Machine-learning estimates:

Formula & Functional & Work of adhesion W_adh for rigid separation [J m⁻²] \\
\hline
1L ZrNCl supported on ZrSiSe & ML-r2SCAN+rVV10 & 0.23 \\
1L SnS₂ supported on Ti₂CCl₂ & ML-r2SCAN+rVV10 & 0.23 \\
1L MoSe₂ supported on VSe₂ & ML-r2SCAN+rVV10 & 0.32 \\
monolayer SnS2 on Rh(100) & ML-r2SCAN+rVV10 & 5.81 \\